ML-r2SCAN meta-GGA gives tetragonal Ga7 Mn1 Rh4 Ti2 Y6 in No. 123 a shear modulus of elasticity of 48.5 GPa.

ML-r2SCAN meta-GGA gives tetragonal Mn7 Se8 in No. 115 a shear modulus of elasticity of 8.4 GPa.

ML-r2SCAN+rVV10 predicts that orthorhombic Co1 Hf6 W5 in No. 71 has a shear modulus of elasticity of 64 GPa.

ML-r2SCAN meta-GGA gives Cs2Hf2Zr12Te4S3 in Imm2 a shear modulus of elasticity of 34.4 GPa.

ML-r2SCAN meta-GGA predicts that hexagonal Er3 In3 Rh2 in No. 189 has a shear modulus of elasticity of 38.0 GPa.

ML-r2SCAN meta-GGA predicts that ReRhOSi in F-43m has a shear modulus of elasticity of 67 GPa.

ML-r2SCAN+rVV10 predicts that BeSi2S in R3m has a shear modulus of elasticity of 62 GPa.

ML-r2SCAN meta-GGA gives Si12As4P2W in P-1 a shear modulus of elasticity of 40.5 GPa.

ML-r2SCAN+rVV10 predicts that monoclinic Br2 Ce1 Se2 in No. 12 has a shear modulus of elasticity of 9.0 GPa.

ML-r2SCAN meta-GGA predicts that orthorhombic Sn3 V1 in No. 63 has a shear modulus of elasticity of 36.8 GPa.

ML-r2SCAN meta-GGA predicts that monoclinic Ge2 Pt1 Y2 in No. 12 has a shear modulus of elasticity of 57 GPa.

ML-r2SCAN+rVV10 predicts that rhombohedral Br1 N1 Zr1 in No. 166 has a shear modulus of elasticity of 27.2 GPa.